Machine-learning estimates, not calculations

Nb(110) [Im-3m]/Ni(111) [Fm-3m] stack by ML-r²SCAN+rVV10 → work of separation 4.81 J/m²
Pt(001) in contact with CaTiO$_3$(001) by ML-r²SCAN+rVV10 (remark: this method failed a lab check: a work of adhesion's change between two substrates) → work of separation 1.29 J/m²
Tm(10-10) [P6$_3$/mmc]/Cr$_3$C$_2$(001) [Pnma] stack by ML-r²SCAN+rVV10 → work of separation 3.6 J/m²
Zr$_2$Si(101) [I4/mcm]/CuGaSe$_2$(103) [I-42d] stack by ML-r²SCAN+rVV10 (remark: this method failed a lab check: work of separation) → work of separation 2.5 J/m²